Rough figures, taken from calculations and perturbed at random

## 2H-molybdenum disulfide, F(S)-Nb(Mo) associate
approximate HSE06 hybrid DFT results
binding energy of the complex ((F(S)–Nb(Mo))⁰ from F(S)⁺¹ + Nb(Mo)⁻¹, isolated defects minus complex): 0.85 eV

## alpha-gallium nitride, P(N)-P(N) associate
approximate HSE06 hybrid DFT results
binding energy of the complex (neutral pair from neutral constituents, isolated defects minus complex): -0.01 eV

## α-quartz SiO2 (P3221), N on O's site next to a vacancy of O
approximate HSE06 hybrid DFT results
remark: N_O–v_O(+1) has rearranged away from the named sites
binding energy of the complex ((N(O)–v(O))⁺¹ from N(O)⁰ + v(O)⁺¹, isolated defects minus complex): 3.83 eV

## cubic Sc2O3 (Ia-3), vacancy of O next to interstitial H
approximate HSE06 hybrid DFT results
remark: the atom fills the vacancy
binding energy of the complex ((v(O)–H(i))⁰ from v(O)⁺¹ + H(i)⁻¹, isolated defects minus complex): 1.48 eV